{"compound": "SrCaAu4O8", "space_group": "I41/a", "method": "ML-r²SCAN", "ε_s": 10.1}
{"compound": "CdS2", "space_group": "P-42_1m, tetragonal", "method": "ML-HSE06", "ε_s": 10.4}
{"compound": "La3ScS6", "space_group": "R-3", "method": "ML-r2SCAN and r2SCAN+rVV10", "ε_s": 14.1}
{"compound": "In2YN3", "space_group": "Immm, orthorhombic", "method": "ML-r²SCAN", "ε_s": 46.7}
{"compound": "IrGdO3", "space_group": "Pnma, orthorhombic", "method": "ML-r2SCAN+U and HSE06", "ε_s": 16.6}
{"compound": "HfZn5MoN6", "space_group": "Pnnm", "method": "ML-HSE06", "ε_s": 23.9}
{"compound": "C8H12CdN8O4", "space_group": "P21/c", "method": "ML-r²SCAN", "ε_s": 4.57}
{"compound": "VKSe2", "space_group": "R-3m, rhombohedral", "method": "ML-r2SCAN+U and HSE06", "ε_s": 14.6}
{"compound": "BaPb2H2(CO3)2", "space_group": "R-3m", "method": "ML-r2SCAN and r2SCAN+rVV10", "ε_s": 21.7}
{"compound": "FrGeIO6", "space_group": "P312, trigonal", "method": "ML-r²SCAN", "ε_s": 7.3}
{"compound": "manganese(II) molybdate (MnMoO4)", "space_group": "P2/c, monoclinic", "method": "ML-r2SCAN+U+rVV10, with HSE06's ε∞", "ε_s": 17.3}
{"compound": "LaGdTiHfO6", "space_group": "P21", "method": "ML-r2SCAN+U, with HSE06's ε∞", "ε_s": 24.1}